Calculated results with some random noise added

| Compound | Space group | System | Theory | Transition level below conduction band (+1/0) [eV] |
|---|---|---|---|---|
| diamond cubic silicon | Fd-3m, #227 | (Pt_{Si} + Na_{i}) complex | approximate HSE | 0.74 |